Estimates, from a fitted model

For each compound: ML-estimated bandgap [eV]; ML-estimated static dielectric constant; ML-estimated average volume per atom [Å³]; ML-estimated melting temperature T_m [K]; ML-estimated total thermal conductivity [W/(m K)]
BaCuOBr (P4/nmm) = 3.24 9.7 23.7 1200 1.4
Ba3Ta2O8 = 5.17 15.4 17.21 2000 1.9
Sr3V2Si3Ag12S20 = 1.54 11.6 21.3 1200 0.33
Al(BrO3)3 (P6_3) = 5.22 7.0 14.55 570 2.2
Ba0.03Sr1.97NiWS6 = 1.01 17.8 21.0 1400 1.0
CsGe0.2Sn0.8I3 = 1.28 25.1 45.1 730 0.36
YPbO3 (Pnma) = 2.14 26.8 14.60 1800 1.8
AgCuHgGeS4 = 1.42 13.1 21.2 1100 0.8
Be0.55S0.88Ga0.45P0.12 = 2.94 9.0 17.56 1600 5.9
Cs2Ni0.6Mg0.4O2 = 2.18 10.3 23.9 1100 0.80
PFeAs = 0.22 31.8 14.00 1300 13
Al0.066Cd0.5556Hg0.3704Te1.008 = 0.77 14.2 33.1 1100 0.68
Sr2HgS5 = 2.35 12.3 25.0 1100 0.9
Hg0.2Mg0.8Se = 2.18 9.3 26.4 1400 1.7
DyTl6Te4O6F = 1.33 27.7 23.1 950 0.67
MgGaAlSe4 = 3.28 8.6 24.9 1300 1.7
RuSi0.2Ge0.8 = 0.18 46.7 13.90 1800 4.7
Cs2SrCr2O8 = 2.76 9.2 17.76 1300 1.4
GeSe7B4 = 2.27 10.0 20.4 920 3.6
CsSiBi3O7 = 3.15 33.5 16.72 1200 0.9
Cs4Sc6Cd3S14 = 2.62 14.3 24.5 1600 1.4
Ag2.9Co0.1Te2Au (I4_132) = 0.61 22.3 23.1 910 0.33
Mn2S7 = 1.96 10.2 20.1 920 2.9
Ba2ScInS5 = 2.81 15.0 25.7 1600 1.1
Sr3Bi1.06N0.9506Br0.0194O0.05 = 0.88 25.3 28.5 1700 1.4
Ce(InSe2)3 = 1.06 19.8 26.5 1300 0.74
Be0.32Zn0.68Se (F-43m) = 3.42 8.8 20.8 1600 6.0
CaTm2S4 = 2.95 13.8 23.2 1900 2.4
Cu4Hf3S14 = 1.69 13.1 19.15 1200 2.1
SrSe0.97O0.03 = 3.89 9.6 30.0 2200 5.9
Pt(ClO3)2 = 2.92 4.94 15.05 450 4.2
CaLaFeO4 = 2.48 27.0 13.04 2000 3.8